- La5YBi3 intermetallic [No. 193]: ML-r²SCAN+rVV10 formation energy per atom -0.87 eV per atom
- CdHgGe2O4 [No. 82]: ML-r²SCANh formation energy per atom -1.16 eV per atom
- Y2SnC (yttrium tin carbide) [No. 11]: ML-r²SCAN formation energy per atom -0.65 eV per atom
- Y3NbGe4 (yttrium niobium germanide) [No. 123]: ML-r²SCAN formation energy per atom -0.71 eV per atom
- MnCoTiSn intermetallic [No. 216]: ML-r²SCAN formation energy per atom -0.17 eV per atom
- Ta4Si3C [No. 109]: ML-r²SCAN formation energy per atom -0.51 eV per atom
- Li2Mg4Al2Sn4Pt3 [No. 146]: ML-r²SCAN formation energy per atom -0.62 eV per atom
- CsTi2As2O [P4/mmm]: ML-r²SCAN formation energy per atom -1.58 eV per atom
- Ti3MnAl2O8 (titanium manganese aluminum oxide) [No. 62]: ML-r²SCAN+U formation energy per atom -3.05 eV per atom
- Ta4C2PS [No. 187]: ML-r²SCAN+D4 formation energy per atom -0.87 eV per atom
- La2Pd3As (lanthanum palladium arsenide) [No. 166]: ML-r²SCAN formation energy per atom -0.97 eV per atom
- CuIn3Si2 [P63/mmc]: ML-r²SCAN formation energy per atom 0.15 eV per atom